# A fitted model's guesses for known or invented materials (not calculations)

NiB (Pnma), (211) surface / ML-r2SCAN / workfunction 5.19 eV
(010)-oriented polar Dion–Jacobson phase Nb₂NdCsO₇ surface, from the bulk band edges / ML-HSE06 (remark: 4f levels left out) / E_vac − E_VBM 5.19 eV
PdCsFrF₄ (P2₁), at 300 K / ML-r2SCAN / κL (isotopically pure) 0.48 W/m-K
CsCd2Ni2Bi2As4 (C2/m), Ni and Cs on each other's sites, charge: 0 / ML-r²SCAN+rVV10 / antisite pair formation energy (nearby sites) 3.07 eV
amorphous Si46Y28Au26 oxide / an ML model of a learned potential / mass per unit volume 4.02 g cm⁻³
(011)-oriented Rb₃PTeS₃ surface (Pnma) / ML-r2SCAN / E_vac − E_VBM 4.50 eV
Au₂PdBa₅O (Cm) / ML-HSE06 / predicted band gap 0.00 eV
double perovskite ReCaBa₂O₆ (Fm3̄m) / ML-r2SCAN / plasma energy 1.43 eV
CuAlO2 (P63/mmc), N on O's site / ML-r²SCAN with HSE06 band edges (remark: further charges may be stable) / acceptor ionization energy (−1/0) 0.87 eV
Cs2RhF4 (Cmce) / ML-HSE06 / ε∞ 2.67
Mg₃YSb₃Te₆S₃ (P2₁) / ML-r²SCAN+rVV10 / hole mass 0.57 m_0
Cu₉Na₆Cs₅S₂₀ (I4̄2m) / ML-TASK / predicted band gap 0.92 eV
SrBa₂O₃ (Immm), N on the O site / ML-r²SCAN with HSE06 band edges (remark: further charges may be stable) / acceptor ionization energy (−1/0) 2.19 eV
aluminum containing dissolved tin at 900 kelvin / ML-r2SCAN / Gibbs free energy of grain boundary segregation -0.64 eV
NaInSe2 (R-3m) / ML-r2SCAN / optical dielectric constant calculated with r2SCAN 6.55
SnPbTeO₆ (P3̄1c), vacant Te site / ML-HSE06 (remark: further charges may be stable) / acceptor ionization energy (−1/0) 1.15 eV
Ru₃Pb₃P₅O (Cm) / ML-r2SCAN / predicted band gap 0.00 eV
Mg2Ni4SnSb (P4/mmm) / ML-r2SCAN / plasma energy 5.67 eV
Ge4AlN2 (Cmcm), neutral N vacancy, N-rich / ML-r2SCAN / E_f 2.61 eV
Rh(111) in contact with corundum-type In₂O₃(011̄2) / ML-r²SCAN+rVV10 (remark: this method failed a lab check) / work of separation 2.06 J/m2
ZrGa₂ contact on CdSe(0001) / ML-r2SCAN / interfacial energy 0.13 J/m2
MoSi₂(110)/SnO monolayer junction / ML-r²SCAN+rVV10 with HSE06 band edges (remark: this method failed a lab check) / ΦBn 1.62 eV
Cs₇AsTe₂ (P2/m) / ML-HSE06 / predicted band gap 0.97 eV
Y6Si2AsS3 (C2/m) / ML-HSE06 / predicted band gap 0.00 eV
ScB₂ contact on α-Ga₂O₃(0001) / ML-r2SCAN / interfacial energy -3.36 J/m2
Sr₃NaSiS₃ (P1̄), Ga on the Si site / ML-r²SCAN with HSE06 band edges (remark: further charges may be stable) / acceptor ionization energy (−1/0) 1.10 eV
In₀.₃₇₅Al₀.₅Ga₀.₁₂₅As₀.₅₆₂₅P₀.₄₃₇₅–AlGaAs (Al fraction 0.8125) heterointerface on GaAs(001) / ML-HSE06 with spin–orbit coupling (remark: this method failed a lab check) / valence band offset of In₀.₃₇₅Al₀.₅Ga₀.₁₂₅As₀.₅₆₂₅P₀.₄₃₇₅ with respect to Al₀.₈₁₂₅Ga₀.₁₈₇₅As 0.06 eV
CrMgB₄ (R3̄m) / ML-r2SCAN / plasma energy 2.26 eV
amorphous Sb24Si16Te41S19 / an ML model of a learned potential / mass per unit volume 4.46 g cm⁻³
amorphous Si46Ta45N9 at 2.525 g/cm³ / ML-r2SCAN (remark: a learned potential made the glass) / total dielectric constant (electronic + ionic) 17.8
MgSTe (Te fraction 0.25)–HgMgS (Hg fraction 0.375) heterointerface on InP(001) / ML-HSE06 with spin–orbit coupling (remark: this method failed a lab check) / valence band offset of MgS₀.₇₅Te₀.₂₅ with respect to Hg₀.₃₇₅Mg₀.₆₂₅S 0.44 eV
RhP2 (P21/c), As on P's site, in the growth that favours it most / ML-r²SCAN with HSE06 band edges (remark: further charges may be stable) / ΔHf (EF = E_VBM + Eg/2) 0.11 eV